These calculated values have been blurred a little, so none is exact

| compound | case | theory | E_bind for (Mg_Hf–Sc_Hf)^-3 formed from Mg_Hf^-2 + Sc_Hf^-1 (positive means attraction) [eV] |
|---|---|---|---|
| monoclinic hafnium oxide | Mg-for-Hf substitution paired with a Sc-for-Hf substitution | approximate HSE06 | -0.72 |